Surrogate-model predictions

At the ML-estimated HSE06 level, the (O_i–In_Si) defect complex in zircon-type ZrSiO4 shows a binding energy (positive if they attract) (Fermi level at the valence band's top) of 0.78 eV. At the ML-estimated HSE06 level, the (Fe_Al–C_N) defect complex in aluminum nitride (AlN) (remark: shallow levels aren't counted) shows a transition level above valence band (-1/-2) of 4.46 eV. According to surrogate HSE06, Hf on Al's site next to S on O's site in θ-Al2O3 (space group C2/m) has a binding energy (positive if they attract) (Hf_Al(0) + S_O(0) → Hf_Al–S_O(0)) of 0.32 eV. According to ML-predicted HSE06, the Cu–vacancy pair moving on the Ti sublattice in anatase titanium dioxide (net charge -6) has a migration barrier of 2.13 eV. According to ML-estimated HSE06, Mg on Si's site next to interstitial vanadium (V, which isn't a vacancy) in 4H-SiC (space group P63mc) has a binding energy (positive if they attract) (between neutral defects) of 4.77 eV. According to ML-predicted HSE06, the (F_i–La_Hf) defect complex in o-hafnium oxide (space group Pca21, no. 29) has a binding energy (positive if they attract) (La_Hf(0) + F_i(0) → La_Hf–F_i(0)) of 1.44 eV. According to surrogate HSE06, Si on Be's site next to interstitial H in wurtzite BeO (space group P63mc) has a binding energy (positive if they attract) (Si_Be(+2) + H_i(+1) → Si_Be–H_i(+3)) of -1.62 eV. At the estimated HSE06 level, the (Mn_i–Se_Si) defect complex in silicon (Si) (remark: shallow levels aren't counted) shows a transition level above valence band (+2/+1) of 0.18 eV. According to ML-estimated r²SCAN, migration of the Mn interstitial in indium phosphide (InP) (singly positive) has a migration barrier of 0.66 eV. According to estimated HSE06, the (Be_i–C_O) defect complex in ordered Hf0.5Zr0.5O2 (space group Pc, no. 7) (ordered alloy) (remark: shallow levels aren't counted) has a transition level above valence band (0/-2) of 5.05 eV. According to ML-estimated HSE06, Sb on Si's site next to interstitial F in zinc-blende SiGe (space group F-43m) (an ordered alloy) has a binding energy (positive if they attract) (Sb_Si(+1) + F_i(-1) → Sb_Si–F_i(0)) of 0.41 eV. At the ML-HSE06 level, the (Fe_i–Nb_B) defect complex in h-boron nitride (remark: shallow levels aren't counted) shows a transition level above valence band (0/-1) of 4.37 eV. At the estimated HSE06 level, the (Sr_Ga–Hf_Ga) defect complex in gallium nitride (GaN) (remark: shallow levels aren't counted) shows a transition level above valence band (+1/0) of 0.32 eV. At the ML-estimated HSE06 level, the (O_i–S_O) defect complex in beta-gallium oxide (remark: shallow levels aren't counted) shows a transition level above valence band (+2/0) of 2.34 eV. According to ML-HSE06, the (V_O–As_O) defect complex in IGZO (InGaZnO4) (space group P2/m, no. 10) (ordered alloy) has a binding energy (positive if they attract) (As_O(+3) + v_O(+2) → As_O–v_O(+5)) of -0.83 eV. At the ML-estimated HSE06 level, the (Na_i–Sb_Zn) defect complex in zinc oxide (ZnO) shows a binding energy (positive if they attract) (Sb_Zn(+2) + Na_i(+1) → Sb_Zn–Na_i(+3)) of -1.02 eV.